ML estimates for possibly hypothetical materials (not simulated directly):

TlPbCl3 (Pm-3m) | ML-r2SCAN+U | 11 component of the elastic stiffness tensor in Voigt notation 73 GPa
B₅LaO₁₀Zn (#14) | ML-r²SCAN | 11 component of the elastic stiffness tensor in Voigt notation 273 GPa
intermetallic Y₂ZnPt₉ (#123) | ML-r²SCAN | 11 component of the elastic stiffness tensor in Voigt notation 269 GPa
intermetallic Au₄ScRh₃ (#123) | ML-r²SCAN | 11 component of the elastic stiffness tensor in Voigt notation 233 GPa
intermetallic ZnAl₇ (#225) | ML-r²SCAN | 11 component of the elastic stiffness tensor in Voigt notation 147 GPa
AsLi₅O (#40) | ML-r²SCAN | 11 component of the elastic stiffness tensor in Voigt notation 104 GPa
Ba₃Cu₂Sb (barium copper antimonide) (#123) | ML-r²SCAN | 11 component of the elastic stiffness tensor in Voigt notation 52 GPa
intermetallic Zr₂Cu₃ (#129) | ML-r²SCAN | 11 component of the elastic stiffness tensor in Voigt notation 169 GPa